ML-r2SCAN+rVV10 predicts that monoclinic La₄GdSe₂S (P2/m, no. 10) has a highest plasma frequency of 2.97 eV.

ML-r2SCAN predicts that tetragonal YPd₁₄Ag (P4/mmm, no. 123) has a highest plasma frequency of 4.36 eV.

ML-r2SCAN gives rhombohedral Sr₇Ga₁₆Pd₁₁Au₃ (R3̄m, no. 166) a highest plasma frequency of 4.46 eV.

ML-r2SCAN gives monoclinic CuAg₈Zn₂ (C2/m, no. 12) a highest plasma frequency of 8.39 eV.

ML-r2SCAN predicts that orthorhombic SrNi₂Si₃ (Cmcm, no. 63) has a highest plasma frequency of 2.81 eV.

ML-r2SCAN gives orthorhombic FeNi₂Pd₆ (Fmmm, no. 69) a highest plasma frequency of 6.29 eV.

ML-r2SCAN gives monoclinic Sr₂PdIr (P2₁/m, no. 11) a highest plasma frequency of 3.79 eV.

ML-r2SCAN predicts that W2Co3Be4 (C2/m) has a highest plasma frequency of 3.69 eV.

ML-r2SCAN predicts that Hf2Zn9Ga3Ni21 (P21/m) has a highest plasma frequency of 3.39 eV.

ML-r2SCAN predicts that Ce2V2Ga2Co13Ir (Cm) has a highest plasma frequency of 2.19 eV.

ML-r2SCAN predicts that hexagonal Fe₂₄Cu₆NiAg₂ (P6̄2m, no. 189) has a highest plasma frequency of 5.32 eV.

ML-r2SCAN gives orthorhombic Sc₂Zn₃Al₃ (Amm2, no. 38) a highest plasma frequency of 5.08 eV.

ML-r2SCAN gives rhombohedral ordered Zr₂Mg₀.₅Zn₀.₅Al (R3̄m, no. 166) a highest plasma frequency of 2.63 eV.

ML-r2SCAN+rVV10 gives trigonal Bi₃Sb₃Se₈ (P3̄m1, no. 164) a highest plasma frequency of 0.60 eV.

ML-r2SCAN predicts that hexagonal Ti₃RhPd₂Ge₃ (P6̄, no. 174) has a highest plasma frequency of 2.29 eV.

ML-r2SCAN gives FeCo3Be4 (P4/mmm) a highest plasma frequency of 4.99 eV.